# Output of a DFT surrogate

Calculations on a bilayer of MoZnTeO6 with ML-r2SCAN+rVV10 (remark: this method failed a lab check) yield a work of separation of 0.539 J/m².